# ML estimates for possibly hypothetical materials

* Al5Re3Os2O20 (P-1): ML-r2SCAN meta-GGA m_h 2.2 m_e
* PbAlPuO6 (Pc): ML-r2SCAN+U m_h 4 m_e
* MgHg4Se2S3 (C2, no. 5): ML-HSE06 with spin-orbit coupling where it matters, averaged at 300 K, over all directions direction-averaged hole mass from HSE06 0.8 m_e
* Ca3MgSnSe5 (P-1, no. 2): ML-r2SCAN+rVV10 m_h 0.7 m_e
* Ag2BeBr4 (I-42m): ML-r2SCAN+rVV10 m_h 1.9 m_e
* Sc3Si6RhPb3O24 (P3m1, no. 156): ML-r2SCAN+rVV10 m_h 8 m_e
* Rb2TlInBr4 (P2/m, no. 10): ML-r2SCAN+rVV10 m_h 3.2 m_e
* CaLaMgTaO6 (Pc, no. 7): ML-r2SCAN meta-GGA m_h 6 m_e